ML-r²SCAN with HSE06 band edges predicts that Al incorporated on the Zn sublattice (AlZn) in ZnP2S6 (space group #15) (growth conditions giving the lowest defect formation energy) (remark: further charges may be stable) has a midgap formation energy of 0.9 eV.